Learned estimates of DFT results for known or invented materials.

[ML-r2SCAN] cubic RuBe₄Cu (space group #216): cohesive energy = 4.48 eV/atom